Estimates from a network trained on simulations for materials that may not exist (not first-principles results)

Task: estimate the ML-r2SCAN result for Ba₃Ti₂O₇ (space group Fmm2).
Answer: elastic constant (C44) 44.9 GPa

Task: estimate the ML-r2SCAN result for Mn₂InN (space group P4/nmm).
Answer: plasmonic quality −ε1/ε2 at 633 nm 0.16

Q: What does ML-r2SCAN give for strontium thioaluminate (SrAl₂S₄) (space group Fddd)?
A: The hole polaron mass is 2.13 m_e.

Task: estimate the ML-r2SCAN result for UCuPb (space group P6₃mc).
Answer: states at the Fermi level 0.167 per eV per atom

Task: estimate the ML-r2SCAN result for Ca3Ag4Te4 (space group I4/mmm).
Answer: interband ε2 (1.25 eV) 2.60

Task: estimate the ML-r2SCAN+U result for MnHfO₄ (space group Cmmm) (calculated at 300 K).
Answer: four phonon percent of heat carrying phonons scattering 5.9

Task: estimate the ML-r2SCAN+rVV10 result for sodium hydroxide (NaOH) (space group P4/nmm).
Answer: elastic constant (C13) 17 GPa

Q: What does ML-r2SCAN, against HSE06's band edges give for interstitial Li in SiSnGeS3O3 (space group Pmn21)?
A: The defect's deepest level, from the nearer band edge is 0.70 eV.

Q: What does ML-r2SCAN give for Ir₂VSi (space group P4/mmm)?
A: The Poisson ratio is 0.269.

Task: estimate the ML-r2SCAN result for Dy₃CuGeS₇ (space group P6₃).
Answer: Young's modulus 88 GPa

Task: estimate the ML-r2SCAN result for IrNi₂Cu (space group R3̄m).
Answer: magnetisation 0.368 T

Task: estimate the ML-r2SCAN result for NbMnTi (space group Amm2).
Answer: lead of parallel spins over the best other order -38 meV per magnetic atom

Task: estimate the ML-r2SCAN result for Hf₂PdSn₂ (space group P4/mbm).
Answer: permittivity at 633 nm (ε1) 6.2

Q: What does ML-r2SCAN give for Hf₉Ca₄O₃ (space group P6₃/mmc)?
A: The universal anisotropy index is 0.091.

Q: What does ML-r2SCAN give for PdCu6Cr2 (space group C2/m)?
A: The least unscreened plasma energy over polarisations is 3.06 eV.

Q: What does ML-r2SCAN give for catamarcaite Cu₆GeWS₈ (calculated at 300 K)?
A: The frequency below which heat is carried (90%) is 54.0 cm-1.

Q: What does ML-r2SCAN+rVV10 shifted to the HSE06 gap give for C14H14Br2O2Sn (space group P-1)?
A: The Abbe number is 22.5.

Task: estimate the ML-r2SCAN result for La2AlF9 (space group P321).
Answer: electron polaron binding 416 meV

Task: estimate the ML-r2SCAN result for SbP₂O₆ (space group Cmcm).
Answer: mean interband ε2 from 800 to 2500 nm 0.1

Q: What does ML-r2SCAN+U give for ZrH₄VBP₂O₈(OH) (space group P2₁/c)?
A: The density is 2.88 g/cm³.

Task: estimate the ML-r2SCAN+U shifted to the HSE06 gap result for CoGaCr₂O₆ (space group R3).
Answer: birefringence at long wavelengths 0.0104

Task: estimate the ML-r2SCAN result for GaTaNi₆ (space group P4/mmm).
Answer: longitudinal sound speed 5.85 km/s

Q: What does ML-r2SCAN give for Ca₄GeAu (space group Amm2)?
A: The states at Fermi level is 0.504 per eV per atom.

Task: estimate the ML-r2SCAN result for BaRh₂Al₉ (space group P6/mmm).
Answer: elastic constant (C13) 42 GPa